{"compound": "Pd8Ag2Bi", "space_group": "C2/m", "method": "ML-r2SCAN meta-GGA", "ΔHf [eV per atom]": -0.13}